Calculated results with some random noise added

Compound  Symmetry  Case  Functional  Result
B1 MgO  -  (N_O–N_O) defect complex  approximate HSE  transition level below conduction band (+3/+2) 5.78 eV
zinc-blende CdTe  F-43m  In on Cd's site next to In on Cd's site  approximate HSE  transition level below conduction band (+2/0) -0.35 eV